Machine-learning estimates, not calculations

{"formula": "wurtzite AlN", "case": "one Ta atom in place of a host Al atom with substitutional Zr on the Al site as its nearest neighbour", "xc": "ML-estimated HSE06", "complex binding energy with E_F at the valence band's top [eV]": -1}
{"formula": "4H-SiC", "sg": "P63mc", "case": "Si on C's site next to interstitial vanadium (V, which isn't a vacancy)", "xc": "ML-DFT-HSE06", "pairing energy (neutral pair from neutral constituents, positive if bound) [eV]": 0.64}
{"formula": "rutile GeO2", "case": "1NN complex of the W_Ge substitutional defect with a single O vacancy", "xc": "estimated HSE06", "binding energy with pair and constituents neutral [eV]": 1.23}
{"formula": "In0.5Ga0.5As, with In and Ga in alternate (001) planes (the real alloy is mostly random)", "case": "nearest-neighbour pair of substitutional Na on the In site and Hf on the Ga sublattice", "xc": "ML-predicted HSE06", "pair binding energy for a Fermi level at the conduction band's bottom [eV]": 0.56}
{"formula": "ceria (CeO2)", "sg": "Fm-3m", "case": "Mo on Ce's site next to Mo on Ce's site", "xc": "ML-HSE06", "binding energy of the -1 complex [eV]": 0.48}
{"formula": "diamond cubic Si", "sg": "Fd-3m", "case": "K_i interstitial beside palladium in place of one silicon atom", "xc": "ML-HSE06", "complex binding energy, Pd_Si(-1) + K_i(+1) → Pd_Si–K_i(0) [eV]": 0.61}
{"formula": "germanium", "case": "single H interstitial immediately neighbouring an extra C atom between lattice sites", "xc": "estimated HSE06", "stabilization energy of the pair in C_i(0) + H_i(+1) → C_i–H_i(+1) [eV]": 1.91}
{"formula": "alpha-quartz SiO2", "case": "Be_Si-O_i pair", "xc": "ML-predicted HSE06", "energy lowering upon pairing, Be_Si(0) + O_i(+1) → Be_Si–O_i(+1) [eV]": 2.81}